# A fitted model's guesses for real and hypothetical materials (not first-principles results)

Task: estimate the ML-r2SCAN result for the (211) facet of V2Sr3Si3O12 in Imma (from the bulk band edges).
Answer: ionisation energy 4.46 eV

Q: What does ML-r2SCAN give for the (001) facet of Ca2P2O7 in P-1 (from the bulk band edges)?
A: The ionisation energy is 7.60 eV.

Task: estimate the ML-r2SCAN+rVV10 result for the (0001) facet of C17H14Cl2O4 in P-1 (from the bulk band edges).
Answer: ionisation energy 5.47 eV

Task: estimate the ML-r2SCAN result for the (0001) facet of CrScO3 in R-3 (from the bulk band edges).
Answer: ionisation energy 4.80 eV

Q: What does ML-r2SCAN give for the (110) surface of HoNiSb in F-43m (from the bulk band edges) (remark: 4f levels left out)?
A: The ionisation energy is 3.73 eV.

Task: estimate the ML-HSE06 result for the (011) facet of VPbO3 in Pnma (from the bulk band edges).
Answer: ionisation energy 5.61 eV

Q: What does ML-HSE06 give for the (0001) facet of InLiO2 in R-3m (from the bulk band edges)?
A: The ionisation energy is 5.63 eV.

Q: What does ML-HSE06 give for the (110) facet of layered perovskite Nb2Sr2O7 in Cmc21 (from the bulk band edges)?
A: The ionisation energy is 6.86 eV.

Q: What does ML-HSE06 give for the (10-10) surface of CrLuO3 in R-3c (from the bulk band edges)?
A: The ionisation energy is 5.70 eV.

Q: What does ML-r2SCAN+U give for the (0001) facet of FeLaO3 in R-3c (from the bulk band edges)?
A: The ionisation energy is 4.99 eV.

Q: What does ML-r2SCAN+rVV10 give for the (11-20) facet of BiPoCl in P3m1 (from the bulk band edges)?
A: The ionisation energy is 5.22 eV.

Q: What does ML-r2SCAN+rVV10 give for the (010) surface of Bi2ZrSnS6 in Cmc21 (from the bulk band edges)?
A: The ionisation energy is 5.67 eV.

Q: What does ML-HSE06 give for the (10-2) facet of C3H7ClOSn in P21/c (from the bulk band edges)?
A: The ionisation energy is 5.98 eV.

Task: estimate the ML-HSE06 result for the (110) facet of MgCu2O3 in Cmc21 (from the bulk band edges).
Answer: ionisation energy 6.20 eV

Q: What does ML-r2SCAN+rVV10 give for the (010) facet of Sb24BAs7S48 in Cm (from the bulk band edges)?
A: The ionisation energy is 5.79 eV.

Q: What does ML-r2SCAN give for the (100) facet of SeO2 in P41212 (from the bulk band edges)?
A: The ionisation energy is 7.07 eV.

Q: What does ML-r2SCAN give for the (211) surface of Be4B6O13 in I-43m (from the bulk band edges)?
A: The ionisation energy is 8.56 eV.

Task: estimate the ML-r2SCAN result for the (10-11) facet of W2Sr3O9 in R-3c (from the bulk band edges).
Answer: ionisation energy 6.99 eV

Q: What does ML-HSE06 give for the (010) surface of Ba2SrS3 in Fddd (from the bulk band edges)?
A: The ionisation energy is 4.93 eV.

Task: estimate the ML-r2SCAN result for the (211) surface of Pr6Cd6Si2GeO21 in P-421m (from the bulk band edges) (remark: 4f levels left out).
Answer: ionisation energy 5.95 eV

Task: estimate the ML-r2SCAN+U result for the (100) facet of columbite-type Nb2NiO6 (from the bulk band edges).
Answer: ionisation energy 6.72 eV

Q: What does ML-HSE06 give for the (10-2) facet of Ta3LaO9 in P21/m (from the bulk band edges)?
A: The ionisation energy is 8.04 eV.

Q: What does ML-HSE06 give for the (01-15) facet of Te3Se3 in R3 (from the bulk band edges)?
A: The ionisation energy is 5.27 eV.

Task: estimate the ML-HSE06 result for the (100) surface of K4Pa3Si4W2O23 in P213 (from the bulk band edges).
Answer: ionisation energy 4.38 eV

Q: What does ML-HSE06 give for the (112) surface of Mg2HfS4 in P4122 (from the bulk band edges)?
A: The ionisation energy is 6.93 eV.

Task: estimate the ML-HSE06 result for the (111) facet of Sr2Si in Fm-3m (from the bulk band edges).
Answer: ionisation energy 2.57 eV

Task: estimate the ML-r2SCAN result for the (101) facet of K3PO4 in Pnma (from the bulk band edges).
Answer: ionisation energy 4.43 eV

Q: What does ML-HSE06 give for the (112) facet of SrCa2Fe2O6 in I4/mcm (from the bulk band edges)?
A: The ionisation energy is 4.70 eV.

Task: estimate the ML-HSE06 result for the (100) surface of SrN2O4 in Pmna (from the bulk band edges).
Answer: ionisation energy 7.71 eV

Q: What does ML-r2SCAN give for the (101) facet of W3La2O12 in P-421m (from the bulk band edges)?
A: The ionisation energy is 7.55 eV.

Task: estimate the ML-HSE06 result for the (0001) facet of SnSr3Se3S in R3m (from the bulk band edges).
Answer: ionisation energy 4.71 eV

Task: estimate the ML-r2SCAN+U result for the (10-1) surface of SrY3O(PO4)3 in P21/m (from the bulk band edges).
Answer: ionisation energy 6.87 eV